A fitted model's guesses (not first-principles results)

Calculations on the AlF3 (01−12)/Cu (111) interface with ML-r2SCAN+rVV10 with HSE06 band edges yield an electron barrier of 2.03 eV.
With ML-r2SCAN+rVV10 with HSE06 band edges, we obtain for the CaF2 (111)/Bi (0001) interface an electron barrier of 3.98 eV.
With ML-r2SCAN+rVV10 with HSE06 band edges, we obtain for the LiAlO2 (100)/Ga (010) interface an electron barrier of 2.87 eV.
With ML-r2SCAN+rVV10 with HSE06 band edges, we obtain for Sn(100) on Sc2Si2O7(111) (thortveitite structure) an electron barrier of 2.20 eV.
With ML-r2SCAN+rVV10 with HSE06 band edges, we obtain for the LaOBr (001)/Co (0001) interface an electron barrier of 1.42 eV.
With ML-r2SCAN+rVV10 with HSE06 band edges, we obtain for the HfGeO4 (001)/TiN (001) interface an electron barrier of 1.32 eV.
With ML-r2SCAN+rVV10 with HSE06 band edges, we obtain for the CaMoO4 (001)/Cu (001) interface an electron barrier of 0.53 eV.
Calculations on CuPd(110) on SrO(110) (rock salt structure) with ML-r2SCAN+rVV10 with HSE06 band edges yield an electron barrier of 2.20 eV.
With ML-r2SCAN+rVV10 with HSE06 band edges, we obtain for AgMg(110) on SiO2(0001) (quartz structure) an electron barrier of 1.82 eV.
Calculations on the KBr (001)/Cd (0001) interface with ML-r2SCAN+rVV10 with HSE06 band edges yield an electron barrier of 2.37 eV.
Calculations on the Na2O (110)/CoAl (110) interface with ML-r2SCAN+rVV10 with HSE06 band edges yield an electron barrier of 0.50 eV.
With ML-r2SCAN+rVV10 with HSE06 band edges, we obtain for the quartz-type SiO2 (0001)/Re (0001) interface an electron barrier of 2.68 eV.